Machine-learning estimates, not calculations

Compound, Method, Remark, Work of separation W_sep [J m-2]
tetragonal CoPt(101) deposited on MAX-phase Ti₂AlN(10-10), ML-estimated r2SCAN+rVV10, -, 2.74
P4/nmm Ta2Se(001) on I4/mcm W5Si3(110), ML-estimated r2SCAN+rVV10, -, 1.22
Pm-3m ScF3(110) on Pa-3 MgTe2(110), ML-estimated r2SCAN+rVV10, -, 0.92
hexagonal La(0001) deposited on rhombohedral NaYS₂(0001), ML-estimated r2SCAN+rVV10, this method failed a lab check: work of separation, 0.68
cubic LaSe(100) deposited on cubic BeS(100), ML-estimated r2SCAN+rVV10, this method failed a lab check: work of separation, 1.15
Pm-3m ScPt3(110) on P6222 NbSi2(0001), ML-estimated r2SCAN+rVV10, -, 4.85
fcc Pt(100) deposited on orthorhombic FeB(110), ML-estimated r2SCAN+rVV10, -, 4.55
zinc-blende BeTe(100) deposited on PbFCl-type NdOCl(001), ML-estimated r2SCAN+rVV10, -, 0.6
C2/m Ni3Sn4(001) on P42/mnm MnO2(100), ML-estimated r2SCAN+rVV10, this method failed a lab check: work of separation, 1.58
hexagonal NaO(0001) deposited on monoclinic V₂O₅(001), ML-estimated r2SCAN+rVV10, -, 1
orthorhombic Pd₂B(010) deposited on orthorhombic SrCaSi(101), ML-estimated r2SCAN+rVV10, this method failed a lab check: work of separation, 2.39
cubic HfW₂(100) deposited on orthorhombic SrRuO₃(010), ML-estimated r2SCAN+rVV10, -, 5.77
trigonal Tm₂O₂S(0001) deposited on hexagonal WSe₂(0001), ML-estimated r2SCAN+rVV10, -, 0.37
fcc Al(111) deposited on tetragonal AgAlS₂(103), ML-estimated r2SCAN+rVV10, this method failed a lab check: work of separation, 1.03
P21/c As2S3(010) on P4/nmm NdOCl(001), ML-estimated r2SCAN+rVV10, -, 0.24
P42/mnm Ti2N(210) on Fm-3m Al(111), ML-estimated r2SCAN+rVV10, -, 2.9
orthorhombic V₆Si₅(011) deposited on orthorhombic HfSi₂(021), ML-estimated r2SCAN+rVV10, -, 2.83
zinc-blende BeTe(110) deposited on tetragonal AgLaOS(001), ML-estimated r2SCAN+rVV10, -, 0.64
cubic ZrC(100) deposited on tetragonal TaTe₄(100), ML-estimated r2SCAN+rVV10, -, 0.84
tetragonal CoGa₃(111) deposited on hexagonal Sr(0001), ML-estimated r2SCAN+rVV10, -, 1.98
fcc Pb(111) deposited on monoclinic Co₂Al₉(011), ML-estimated r2SCAN+rVV10, -, 1.62
tetragonal Ta₅Si₃(211) deposited on hexagonal BaAgSb(10-10), ML-estimated r2SCAN+rVV10, this method failed a lab check: work of separation, 1.64
cubic TaIr₃(100) deposited on C-type Pr₂O₃(100), ML-estimated r2SCAN+rVV10, this method failed a lab check: work of separation, 2.18
cubic FeNi₃(110) deposited on cubic BaO(100), ML-estimated r2SCAN+rVV10, this method failed a lab check: work of separation, 1.17
hexagonal NbAu₂(10-10) deposited on orthorhombic Cs₂S₃(110), ML-estimated r2SCAN+rVV10, this method failed a lab check: work of separation, 1.22
cubic Ge(110) deposited on monoclinic TiS₃(001), ML-estimated r2SCAN+rVV10, -, 0.53
Pm-3m YbIn(110) on Fd-3m LiGa(111), ML-estimated r2SCAN+rVV10, -, 1.24
P42/mnm RuO2(101) on Pnma BaI2(001), ML-estimated r2SCAN+rVV10, this method failed a lab check: work of separation, 0.69
hexagonal SrAgP(0001) deposited on rhombohedral Bi₂Te₃(0001), ML-estimated r2SCAN+rVV10, -, 0.83
Pb(111) on ReB₂(11−20), ML-estimated r2SCAN+rVV10, "this method has passed no lab check, and failed one on pairs that react", 2.14
cubic YB₁₂(110) deposited on cubic CdF₂(110), ML-estimated r2SCAN+rVV10, this method failed a lab check: work of separation, 2.18
K(110) on Nb₂O₅(100), ML-estimated r2SCAN+rVV10, this method failed a lab check: a work of adhesion's change between two substrates, 1.15